Machine-learning estimates for real and hypothetical materials.

Q: What does ML-r2SCAN+rVV10 give for amorphous hafnium aluminum strontium oxide (Al/(Hf+Al+Sr) = 0.14, Sr/(Hf+Al+Sr) = 0.09) (remark: a learned potential made the glass)?
A: The modulus of elasticity is 138 GPa.

Q: What does ML-r2SCAN+rVV10 give for amorphous Ge16Te39S45 (remark: a learned potential made the glass)?
A: The modulus of elasticity is 17.1 GPa.

Task: estimate the ML-r2SCAN+rVV10 result for amorphous Ga55Ba30Si15 oxide (remark: a learned potential made the glass).
Answer: modulus of elasticity 63 GPa

Task: estimate the ML-r2SCAN result for amorphous ZrGe (atomic ratio Zr:Ge = 25:75) (remark: a learned potential made the glass; the modulus is about 15% above a fully relaxed glass's).
Answer: modulus of elasticity 89 GPa

Task: estimate the ML-r2SCAN+rVV10 result for amorphous Sn–Hf–Ga–Se (27 at.% Sn, 23 at.% Hf, 17 at.% Ga and 33 at.% Se) (remark: a learned potential made the glass).
Answer: modulus of elasticity 53 GPa

Task: estimate the ML-r2SCAN+rVV10 result for amorphous LaAlBSiOx (La:Al:B:Si = 42:25:19:14) (remark: a learned potential made the glass).
Answer: modulus of elasticity 79 GPa

Q: What does ML-r2SCAN+rVV10 give for amorphous In50Sn34Ga16 oxide (remark: a learned potential made the glass)?
A: The modulus of elasticity is 116 GPa.

Task: estimate the ML-r2SCAN+rVV10 result for amorphous SiYPOx (Si:Y:P = 65:19:16) (remark: a learned potential made the glass).
Answer: modulus of elasticity 66 GPa

Task: estimate the ML-r2SCAN+rVV10 result for amorphous Si-Al-B-O-N (cation ratio Si:Al:B = 64:21:15, N/(N+O) = 0.1) (remark: a learned potential made the glass).
Answer: modulus of elasticity 79 GPa

Q: What does ML-r2SCAN+rVV10 give for amorphous barium lead oxide (Ba0.7Pb0.3O) (remark: a learned potential made the glass)?
A: The modulus of elasticity is 32.4 GPa.

Q: What does ML-r2SCAN+rVV10 give for amorphous Si69Hf14La10P7 oxide (remark: a learned potential made the glass)?
A: The modulus of elasticity is 67 GPa.

Task: estimate the ML-r2SCAN+rVV10 result for amorphous ZrHfNbOx (Zr:Hf:Nb = 42:40:18) (remark: a learned potential made the glass).
Answer: modulus of elasticity 131 GPa

Q: What does ML-r2SCAN+rVV10 give for amorphous TeSiCaOx (Te:Si:Ca = 47:36:17) (remark: a learned potential made the glass)?
A: The modulus of elasticity is 51.8 GPa.

Task: estimate the ML-r2SCAN+rVV10 result for amorphous TaAlNbOx (Ta:Al:Nb = 56:39:5) (remark: a learned potential made the glass).
Answer: modulus of elasticity 101 GPa

Q: What does ML-r2SCAN+rVV10 give for amorphous In–Ga–Te–Se (32 at.% In, 14 at.% Ga, 42 at.% Te and 12 at.% Se) (remark: a learned potential made the glass)?
A: The modulus of elasticity is 31.5 GPa.

Q: What does ML-r2SCAN+rVV10 give for amorphous Ge–Sb–Te–Se (33 at.% Ge, 22 at.% Sb, 30 at.% Te and 15 at.% Se) (remark: a learned potential made the glass)?
A: The modulus of elasticity is 28.0 GPa.

Q: What does ML-r2SCAN+rVV10 give for amorphous tellurium silicon titanium oxide (Te0.46Si0.36Ti0.18O2) (remark: a learned potential made the glass)?
A: The modulus of elasticity is 56 GPa.

Task: estimate the ML-r2SCAN+rVV10 result for amorphous As–Se–S (26 at.% As, 41 at.% Se and 33 at.% S) (remark: a learned potential made the glass).
Answer: modulus of elasticity 12.8 GPa

Task: estimate the ML-r2SCAN+rVV10 result for amorphous Pb–C–H (53 at.% Pb, 8 at.% C and 39 at.% H, ρ = 1.996 g/cm³) (remark: a learned potential made the glass).
Answer: modulus of elasticity 38.1 GPa

Task: estimate the ML-r2SCAN+rVV10 result for amorphous Zr-Ti-Al-O-N (cation ratio Zr:Ti:Al = 47:30:23, N/(N+O) = 0.37) (remark: a learned potential made the glass).
Answer: modulus of elasticity 153 GPa

Task: estimate the ML-r2SCAN+rVV10 result for amorphous Si0.924C0.076:H (34 at.% H, ρ = 2.160 g/cm³) (remark: a learned potential made the glass).
Answer: modulus of elasticity 86 GPa

Task: estimate the ML-r2SCAN+rVV10 result for amorphous LaAlMgOx (La:Al:Mg = 46:39:15) (remark: a learned potential made the glass).
Answer: modulus of elasticity 94 GPa

Q: What does ML-r2SCAN+rVV10 give for amorphous LaTiTaOx (La:Ti:Ta = 61:31:8) (remark: a learned potential made the glass)?
A: The modulus of elasticity is 90 GPa.

Task: estimate the ML-r2SCAN+rVV10 result for amorphous BaNbAlOx (Ba:Nb:Al = 49:32:19) (remark: a learned potential made the glass).
Answer: modulus of elasticity 50.8 GPa

Q: What does ML-r2SCAN+rVV10 give for amorphous InSiGaOx (In:Si:Ga = 69:17:14) (remark: a learned potential made the glass)?
A: The modulus of elasticity is 100 GPa.

Task: estimate the ML-r2SCAN+rVV10 result for amorphous Al64Ca36 oxide (remark: a learned potential made the glass).
Answer: modulus of elasticity 101 GPa

Q: What does ML-r2SCAN+rVV10 give for amorphous silicon aluminum calcium oxide (Al/(Si+Al+Ca) = 0.18, Ca/(Si+Al+Ca) = 0.04) (remark: a learned potential made the glass)?
A: The modulus of elasticity is 72 GPa.

Task: estimate the ML-r2SCAN result for amorphous Sr–Mo–B–N (72 at.% Sr, 15 at.% Mo, 4 at.% B and 9 at.% N) (remark: a learned potential made the glass; the modulus is about 15% above a fully relaxed glass's).
Answer: modulus of elasticity 19.2 GPa

Q: What does ML-r2SCAN+rVV10 give for amorphous AlSrOx (Al:Sr = 63:37) (remark: a learned potential made the glass)?
A: The modulus of elasticity is 85 GPa.

Task: estimate the ML-r2SCAN result for amorphous Fe65B27Hf8 (remark: a learned potential made the glass; the modulus is about 15% above a fully relaxed glass's).
Answer: modulus of elasticity 182 GPa

Q: What does ML-r2SCAN+rVV10 give for amorphous As22Sb27Se39Ta12 (remark: a learned potential made the glass)?
A: The modulus of elasticity is 27.1 GPa.

Q: What does ML-r2SCAN+rVV10 give for amorphous gallium zinc tin oxide (Zn/(Ga+Zn+Sn) = 0.1, Sn/(Ga+Zn+Sn) = 0.09) (remark: a learned potential made the glass)?
A: The modulus of elasticity is 118 GPa.